# Properties predicted by machine learning (not calculations)

## ordered BeSnAs₁.₅P₀.₅ [C2], As-site vacancy
ML-HSE06 results
remark: further charges may be stable
(0/+1) charge transition level above the VBM: 0.5 eV

## a-SiO₂/a-HfO₂ (oxide layer: 75% Pb + 25% Na)
ML-r2SCAN results
remark: a learned potential made the glass; this method failed a lab check; the HfO2 is largely crystalline
ΔV_th: -1.14 V

## CaPt intermetallic [Cmcm], (151) facet
ML-r2SCAN results
specific surface energy: 0.9 J/m^2

## Gd₃AlWO₆S₃ [P6₃/m]
ML-r2SCAN results
effective mass of a hole (m*_h): 1.6 m0

## (230) Pb₂GeMg surface [Pbcm]
ML-r2SCAN results
work function: 4.0 eV

## ScMgCu₂ intermetallic [Fm3̄m]
ML-PBEsol results
bulk resistivity at room temperature: 12 μΩ-cm

## LaCo₃In₄O₁₂ (lanthanum cobalt indium oxide) [Im3̄]
ML-r²SCAN+U results
remark: without LO-TO splitting
ω_max(Γ): 659 cm-1

## Mg2SiO4 [Imm2]
ML-r²SCANh results
remark: without LO-TO splitting
ω_max(Γ): 916 cm-1

## Fr₂CdBr₂Cl₂ [I4/mmm]
ML-r²SCAN+rVV10 results
effective mass of a hole (m*_h): 2.5 m0

## Ca₀.₅Sr₀.₅HfO₃/PbZrO₃ interface on a (001) Sr₀.₅Pb₀.₅TiO₃ substrate
an ML model of a dielectric-dependent hybrid+SOC results
remark: this method failed a lab check
conduction band offset ΔE_c (positive if lower in Sr₀.₅Ca₀.₅HfO₃): -2.0 eV

## BaSr₂FeSe₅ (barium strontium iron selenide) [Immm]
ML-r²SCAN+U results
predicted band gap: 0.0 eV

## BaCdCo₄S₈ (barium cadmium cobalt sulfide) [P1̄], (201) facet
ML-r2SCAN results
ionization energy: 4.9 eV

## amorphous titanium phosphorus tantalum silicon oxide (P/(Ti+P+Ta+Si) = 0.29, Ta/(Ti+P+Ta+Si) = 0.24, Si/(Ti+P+Ta+Si) = 0.17)
ML-r²SCAN with HSE06's shift results
remark: a learned potential made the glass; this method failed a lab check
predicted E_g (Tauc): 4.4 eV

## Ni₂B contact to Ga₂AsSb(001)
ML-r²SCAN with HSE06 band edges results
remark: this method failed a lab check
n-SBH: 0.2 eV

## TiBa on amorphous HfO2 with 4.5 O/nm² between them
ML-r2SCAN results
remark: a learned potential made the glass; this method failed a lab check
WF_eff: 3.3 eV

## Ag28O5F18 [Pbcm]
ML-r2SCAN results
plasma energy: 0.6 eV